Estimates for ideal, clean interfaces

the Fm-3m TaC (100)/R-3m HgIn (11-20) interface was studied in ML-estimated r²SCAN+rVV10, where its work of interfacial separation equals 1.2 J m-2.